Wherever a method is named below, the value is a machine-learned estimate of what it would give, not a calculation or measurement. Some random noise has been added.

The predicted relaxed work of separation (impurity left on the energetically preferred surface) for the TiN(001)/polar orthorhombic hafnia-type ZrO2(210) junction incorporating 4.3 atoms of C per square nanometre (remark: this method failed a lab check: a work of adhesion's change between two substrates), using surrogate r²SCAN+rVV10, is about 0.89 J m-2.
In the case of a monovacancy with one Bi substituted in its first shell in elemental silicon after capturing the Pd interstitial (remark: all defects neutral), the interstitial-to-cluster binding energy from surrogate HSE06 hybrid DFT is 2.85 eV.
Note that the surrogate r2SCAN meta-GGA relaxed work of separation (cost per unit area of detaching the film, with the impurity on the more favourable face) for a layer of Mg(0001) on a substrate of CaF2(111) with an amount of Zr equivalent to 0.46 ML sandwiched between them (remark: not checked against measurements) is about 0.9 J m-2.
According to surrogate HSE06 hybrid DFT, the complex binding energy (sum of the two neutral formation energies minus that of the neutral pair) for a complex of one Ag atom adsorbed on the sheet and F at a site normally held by Mo at nearest-neighbour separation in ML MoTe2 equals 2.6 eV.
If surrogate HSE06 hybrid DFT is used for a complex of a single Sr atom replacing Mo and substitutional Zr on the Mo site at nearest-neighbour separation in ML MoSe2 (remark: all defects neutral), the resulting binding energy is about 0.98 eV.
This section concerns the Zr interstitial at the buried interface of HfGe-covered Si(110) (remark: an idealized interface), whose interfacial segregation energy in surrogate r2SCAN meta-GGA is -3.1 eV.
When an interstitial Fe atom at the buried interface of Cr-covered Si(111) (remark: an idealized interface) is treated with surrogate r2SCAN meta-GGA, the interface segregation energy is about -3.13 eV.
In this work, the segregation energy (best interface site versus semiconductor bulk, negative values favour pile-up) for the Cr/Si(001) interface with a single Ga atom replacing Si (remark: an idealized interface) at the surrogate r2SCAN meta-GGA level is -1.1 eV.
Within surrogate HSE06 hybrid DFT, the association energy (positive = bound) for neutral defects for an interstitial copper atom neighboring an interstitial hafnium atom in rutile tin dioxide comes to -0.5 eV.
We report the surrogate HSE06 hybrid DFT pairing energy for neutral pair from neutral constituents (energy cost of separating the pair) for a fluorine interstitial complexed with substitutional magnesium on the silicon site in zinc-blende SiGe (ordered alloy structure) as 1.3 eV.
Here the relaxed work of adhesion for an overlayer of Ta(110) on corundum-type Al2O3(11-20) with 2.8e14 C atoms per square centimetre at the buried interface (remark: not checked against measurements) is given by surrogate r2SCAN meta-GGA as about 1.8 J m-2.
The surrogate HSE06 hybrid DFT number for the binding energy (positive if they attract) (between neutral defects) of Ag in an interstitial position neighboring B in an interstitial position in zincblende SiGe (chemically ordered alloy) is 1.31 eV.
Checked the surrogate HSE06 hybrid DFT association energy for neutral pair from neutral constituents (> 0 is attractive) for a Nb–Mn defect pair (Nb(Mo)–Mn(Mo)) in 2H-MoS2 (#194) and got 0.28 eV.
For the E_bind for neutral pair from neutral constituents (isolated defects minus complex) for a complex of Sb replacing Ge and Pt replacing Si (SbGe–PtSi) in zinc-blende Si0.5Ge0.5 (ordered alloy structure), the surrogate HSE06 hybrid DFT value is 1.5 eV.
With the surrogate HSE06 hybrid DFT functional, the interstitial detachment energy (cost of moving the added interstitial far from the cluster, all species neutral) for an extra C atom between lattice sites bound to a vacant site bordered by one Zn in substitutional positions in silicon (Si) works out to 5.5 eV.
